Machine-learning estimates, not calculations

With ML-predicted r2SCAN+rVV10, we obtain for tetragonal Zr₅Te₄(100) grown on cubic C(110) (remark: this method failed a lab check: work of separation) an ideal work of separation (W_sep) of 2.08 J/m^2.
Calculations on hexagonal La(0001) grown on orthorhombic CrB₄(001) with ML-predicted r2SCAN+rVV10 yield an ideal work of separation (W_sep) of 3.29 J/m^2.
Calculations on tetragonal BiOBr(001) grown on cubic ZnS(110) with ML-predicted r2SCAN+rVV10 yield an ideal work of separation (W_sep) of 0.19 J/m^2.
With ML-predicted r2SCAN+rVV10, we obtain for tetragonal TiAl₃(001) grown on cubic GaN(110) (remark: this method failed a lab check: work of separation) an ideal work of separation (W_sep) of 2.53 J/m^2.
Calculations on cubic LaZn(111) grown on tetragonal FePt(001) with ML-predicted r2SCAN+rVV10 yield an ideal work of separation (W_sep) of 3.34 J/m^2.
With ML-predicted r2SCAN+rVV10, we obtain for the Ti-terminated Ti₃SiC₂(0001)/Ga(010) interface (remark: this method has passed no lab check, and failed one on pairs that react) a separation work of 3.68 J/m^2.
Calculations on cubic DyH₂(111) grown on cubic InTe(110) with ML-predicted r2SCAN+rVV10 yield an ideal work of separation (W_sep) of 1.22 J/m^2.
Calculations on hexagonal AlTi₄N₃(0001) grown on cubic Co(110) with ML-predicted r2SCAN+rVV10 yield an ideal work of separation (W_sep) of 5.25 J/m^2.
With ML-predicted r2SCAN+rVV10, we obtain for cubic Fe(100) grown on tetragonal Pd₄S(100) an ideal work of separation (W_sep) of 3.3 J/m^2.
Calculations on the LaGaO₃(010)/Re(0001) interface with ML-predicted r2SCAN+rVV10 (remark: this method failed a lab check: a work of adhesion's change between two substrates) yield a separation work of 2.54 J/m^2.
With ML-predicted r2SCAN+rVV10, we obtain for cubic Ta(100) grown on orthorhombic PtO₂(100) (remark: this method failed a lab check: work of separation) an ideal work of separation (W_sep) of 5.34 J/m^2.
Calculations on the YTaO₄(010)/Al₃Sc(111) interface with ML-predicted r2SCAN+rVV10 (remark: this method failed a lab check: a work of adhesion's change between two substrates) yield a separation work of 0.97 J/m^2.
Calculations on cubic LaTe(100) grown on cubic Li₂AgSb(110) with ML-predicted r2SCAN+rVV10 (remark: this method failed a lab check: work of separation) yield an ideal work of separation (W_sep) of 0.83 J/m^2.
With ML-predicted r2SCAN+rVV10, we obtain for P6/mmm BaAg5(10-10) on Fm-3m K2PtCl6(111) (remark: this method failed a lab check: work of separation) an ideal work of separation (W_sep) of 1.43 J/m^2.
Calculations on the bixbyite-type In₂O₃(110)/Al(111) interface with ML-predicted r2SCAN+rVV10 (remark: this method failed a lab check: a work of adhesion's change between two substrates) yield a separation work of 1.97 J/m^2.
With ML-predicted r2SCAN+rVV10, we obtain for orthorhombic RuB₂(001) grown on monoclinic Ni₃Sn₄(001) an ideal work of separation (W_sep) of 3.24 J/m^2.